Machine-learning estimates, not calculations

IrGe(001) (Pnma)/Ti3B4(001) (Immm) interface by ML-predicted r2SCAN+rVV10 -> work of separation 3.91 J/m^2
I4/mmm In(001) on C2/c LuNbO4(22-1) by ML-predicted r2SCAN+rVV10 (remark: this method failed a lab check: work of separation) -> work of separation 0.58 J/m^2